According to an ML model of a dielectric-dependent hybrid with spin–orbit coupling, the SrxPb1−xZrO3 (x = 0.5)/calcium hafnate heterojunction on a (001) PbHfO3 substrate (remark: this method failed a lab check) has a valence-band offset (Sr0.5Pb0.5ZrO3 minus CaHfO3) of 1.2 eV.